Estimates, from a fitted model

# ML-estimated fundamental gap [eV]; ML-estimated elastic modulus E [gigapascals]; ML-estimated Debye temperature [kelvins]; ML-estimated enthalpy of formation ΔH_f [eV/atom]
BiS0.68Se0.32I: 1.38 31 133 -0.39
Cs₀.₉₉K₀.₀₁Cd₄In₅Se₁₂: 1.73 35 164 -0.74
K₀.₁Rb₀.₉CdB₃O₆: 3.93 59 336 -2.41
AsBa₃LuSe₇: 1.68 51 194 -1.67
GeLiNdS₄ [Ama2, #40]: 3.02 57 285 -1.44
KRh₅Se₁₂Zn₄: 0.89 73 225 -0.63
MgMoO₇Sb₂: 3.40 63 293 -1.97
CuOPrTe: 2.30 79 234 -1.97